Values estimated by a neural network for materials that may not exist

Q: What does ML-r²SCAN with HSE06 band edges give for Y on Cu's site in Cu2Ga2TeS3 [C2] (remark: further charges may be stable)?
A: The (+/0) defect level above the top of the valence band is 1.37 eV.

Task: estimate the ML-r²SCAN with HSE06 band edges result for Al substituting for Mg (AlMg) in monoclinic MgTa2(P2O7)3 [P21/c] (remark: further charges may be stable).
Answer: (+/0) defect level above the top of the valence band 4.38 eV

Task: estimate the ML-r²SCAN with HSE06 band edges result for La substituting for Ca (LaCa) in orthorhombic dicalcium germanide (remark: further charges may be stable).
Answer: (+/0) defect level above the top of the valence band 0.70 eV

Task: estimate the ML-DD-RSH-CAM result for Sn on C's site in K3Al12Au3C16 [Ccc2] (remark: further charges may be stable).
Answer: (+/0) defect level above the top of the valence band 0.75 eV

Q: What does ML-HSE06 hybrid DFT give for Al substituting for Zn (AlZn) in tetragonal Zn3BeSe4 [I-42m] (remark: further charges may be stable)?
A: The (+/0) defect level above the top of the valence band is 2.96 eV.

Task: estimate the ML-HSE06 hybrid DFT result for antisite S on the Ra sublattice (SRa) in orthorhombic Ra4OS3 [Pmn21] (remark: further charges may be stable).
Answer: (+/0) defect level above the top of the valence band 0.76 eV

Task: estimate the ML-HSE06 hybrid DFT result for antisite P on the Sn sublattice (PSn) in orthorhombic Rb5SnP3 [Pnma] (remark: further charges may be stable).
Answer: (+/0) defect level above the top of the valence band 1.08 eV

Task: estimate the ML-r²SCAN+rVV10 with HSE06 band edges result for O on P's site in BaMg2P2 [P-3m1] (remark: further charges may be stable).
Answer: (+/0) defect level above the top of the valence band 1.68 eV

Q: What does ML-HSE06 hybrid DFT give for Pr on Cd's site in Cd4SeS3 [Pmn21] (remark: further charges may be stable; 4f levels left out)?
A: The (+/0) defect level above the top of the valence band is 2.01 eV.

Q: What does ML-r²SCAN with HSE06 band edges give for Co on Mg's site in CaMg(CO3)2 [R-3] (remark: further charges may be stable)?
A: The (+/0) defect level above the top of the valence band is 1.63 eV.

Task: estimate the ML-HSE06 hybrid DFT result for V on Ge's site in In2GeS2 [P-3m1] (remark: further charges may be stable).
Answer: (+/0) defect level above the top of the valence band 0.02 eV

Task: estimate the ML-DD-RSH-CAM result for H vacancy in BeH2 [Ibam] (remark: further charges may be stable).
Answer: (+/0) defect level above the top of the valence band 4.76 eV

Task: estimate the ML-HSE06 hybrid DFT result for Li on Mg's site in MgCdGe2As4 [I-4] (remark: further charges may be stable).
Answer: (+/0) defect level above the top of the valence band 0.01 eV

Task: estimate the ML-DD-RSH-CAM result for As on Ga's site in GaP [F-43m] (remark: further charges may be stable).
Answer: (+/0) defect level above the top of the valence band 1.28 eV

Q: What does ML-r²SCAN with HSE06 band edges give for a vacancy on the O sublattice (v_O) in triclinic lithium metavanadate [P-1] (remark: further charges may be stable)?
A: The (+/0) defect level above the top of the valence band is 3.85 eV.

Q: What does ML-HSE06 hybrid DFT give for antisite F on the Sb sublattice (FSb) in tetragonal RaMgSbF [P4/nmm] (remark: further charges may be stable)?
A: The (+/0) defect level above the top of the valence band is 0.99 eV.